Estimates, from a fitted model

Columns: ML-estimated volume modulus [GPa]; ML-estimated formation enthalpy [eV/at.]; ML-estimated thermal conductivity [W/(m K)]; ML-estimated Debye temperature [kelvin]; ML-estimated volume per atom [Å³]
YGa3Rh2 (space group Cmcm) is 132 -0.77 18.6 339 16.78
EuHO (space group P4/nmm) is 54 -2.1 3.31 308 14.31
ZnSe4Fe2 is 47.6 -0.51 3.58 227 21.3
Sb3Al is 45.6 -0.14 12.2 223 27.9
SnAs2O7 is 66 -1.6 8.3 411 13.62
TmRhC is 168 -0.67 12.1 321 15.01
Ta2Li3 is 46.9 0.12 24.4 240 18.33
Ir5Si4 is 248 -0.60 25.5 335 13.86
EuTaO4 is 170 -3.4 4.46 401 12.57
BaNi2IrF10 is 46.1 -2.4 1.51 275 12.99
Ag0.75Cu0.25 (space group Fm-3m) is 112 0.03 348 246 15.76
Gd5Fe2 (space group C2/c) is 43.1 -0.08 2.50 188 26.1
ZrTi2 is 98 -0.04 16.3 305 19.58
Ni2Mo3I2O15 is 52 -1.5 1.76 313 13.37
Br3N is 8.0 0.20 1.33 121 29.6
Ti2Ge2O7 (space group C2/m) is 113 -2.6 3.95 499 12.26